In place of calculations or measurements, all entries below give a machine-learned model's estimate of what the named method would yield. Some random noise has been added.

Result for B at a site normally held by Ge at the Ge(001) face beneath a layer of Ru (remark: an idealized interface), surrogate r2SCAN level, segregation energy (energy change on moving the dopant from inside the semiconductor to its most stable interface site): -0.7 eV.
The surrogate r2SCAN prediction for the segregation energy (best interface site versus semiconductor bulk, negative values favour pile-up) of the Hf_i defect at the buried interface of Mo-covered Si(111) (remark: an idealized interface) is -2.79 eV.
For an extra Fe atom between lattice sites at the interface that Si(111) forms with LaGe (relaxed from COD 7222537) (remark: an idealized interface), the minimum segregation energy (interface minus semiconductor interior, at the most favourable site) expected from surrogate r2SCAN is -1.36 eV.
Next is the vanadium interstitial located at the Si(110)/HfRh3 (relaxed from COD 1537856) boundary (remark: an idealized interface), where surrogate r2SCAN puts the segregation energy at -2.8 eV.
What does surrogate r2SCAN give for the energy of segregation (dopant at the optimal interface site minus dopant in the semiconductor) of the YSi/SiGe(110) interface with N substituting for Si (remark: an idealized interface)? about -2.2 eV.
Entry for TaN on Si(111) with interstitial vanadium at the interface (remark: an idealized interface): surrogate r2SCAN segregation energy (negative when the best interface site is more stable than a site inside the semiconductor) = -1.9 eV.
Based on surrogate r2SCAN, the dopant segregation energy (positive if the dopant prefers the semiconductor interior to every interface site) for the Ti3Rh5 (relaxed from COD 1523696)/SiGe(110) interface with a single Zn atom replacing Si (remark: an idealized interface) is estimated at about -1.2 eV.
For the Si_Ge substitutional defect at the junction of PdGe (MnP type) and Ge(001) (remark: an idealized interface), the bulk-to-interface transfer energy (dopant energy at the best interface site minus that in the semiconductor) expected from surrogate r2SCAN is 0.10 eV.
Density functional theory with surrogate r2SCAN puts the minimum segregation energy (interface minus semiconductor interior, at the most favourable site) for Pd at an interstitial site at the interface of Ge(111) with an overlayer of Sr (fcc) (remark: an idealized interface) at -2.3 eV.
For Na at an interstitial site at the boundary between Si(111) and a film of Er (remark: an idealized interface), the best-site segregation energy at the surrogate r2SCAN level of theory is -1.1 eV.
Evaluating the segregation energy (negative when the best interface site is more stable than a site inside the semiconductor) for substitutional Bi at the interface of Ge(111) with an overlayer of Au (remark: an idealized interface) with surrogate r2SCAN gives about -0.9 eV.
Property: interface segregation energy (referenced to the dopant inside the semiconductor, negative if the best interface site attracts it); system: the In_Ge substitutional defect at the Ge(110) face beneath a layer of ScCu (remark: an idealized interface); surrogate r2SCAN value: -0.84 eV.
In the surrogate r2SCAN description of the amorphous Al2Ti2O7/Si(001) heterointerface hosting substitutional In (remark: an idealized interface; a learned potential made the glass), the bulk-to-interface segregation energy is 0.2 eV.
If you need the dopant segregation energy (best interface site relative to the semiconductor interior, negative if the interface is preferred) for the YGa2 (relaxed from COD 1523117)/SiGe(110) heterointerface hosting substitutional N (remark: an idealized interface), surrogate r2SCAN gives -2.72 eV.
The surrogate r2SCAN value of the segregation energy (dopant energy at the best interface site minus that inside the semiconductor) for LaIr2 on Si(110) with an interstitial Hf atom at the interface (remark: an idealized interface) is -2.5 eV.
